hexagonal WC(101̄0)/rhombohedral NaHF₂(112̄0); ML-r²SCAN+rVV10 with HSE06 band edges (remark: this method failed a lab check); n-type SBH 4.81 eV
Hf3N (Pnma), (210) surface; ML-DFT-r2SCAN; workfunction 3.83 eV
InSbSe₄ (I4̄); ML-r²SCAN+rVV10; lattice contribution to the thermal conductivity at 300 K (directional average, single isotope per element, r2SCAN + BTE) 1.79 W/m-K
WO(PO₄) (Pnna); ML-r²SCAN+U+rVV10; E_form -2.31 eV per atom
Li₂O(111)–Pt(111) interface; ML-r²SCAN+rVV10 with HSE06 band edges; n-type SBH 5.45 eV
Bi₂GeS₅ (C2/c); ML-r²SCAN+rVV10; estimated band gap 1.69 eV
Sr2Al2Ag7Pd5Se16 (P-42m); ML-DFT-r2SCAN; estimated band gap 0.00 eV
amorphous B0.6Ga0.4O1.5 on 4H-SiC; ML-r²SCAN with hybrid band edges (remark: a learned potential made the glass; this method failed a lab check); ΔE_c (B₀.₆Ga₀.₄O₁.₅ relative to 4H-SiC) 0.98 eV